ML-r2SCAN+rVV10 and r2SCAN gives Ba3Te2S in P-3m1, no. 164 an electron polaron binding of 41 meV.
ML-r2SCAN+rVV10 and HSE06 gives C14H24Cl12MnN8Ta6 in Fm-3m, no. 225 an ionic permittivity of 1.4.
ML-r2SCAN and r2SCAN+rVV10 predicts that W7TcS16 in P-6m2, no. 187 has a highest polar longitudinal frequency of 457 cm-1.
ML-DFT (r2SCAN) predicts that LuNiPd in P312, no. 149 has a universal anisotropy index of 0.6.
ML-DFT (r2SCAN) gives Nd6As9Ru5O35 in P321, no. 150 a transverse sound speed of 2.7 km/s.
ML-DFT (r2SCAN) gives Zn3Al2O6 in R3, no. 146 a longitudinal sound speed of 6.7 km/s.
ML-DFT (r2SCAN) predicts that AgAu3V4O16 in P-1 has a distance to the next valence band of 0.15 eV.
ML-DFT (r2SCAN) predicts that La5MgZn6 in Immm has a reflectance (550 nm) of 64 %.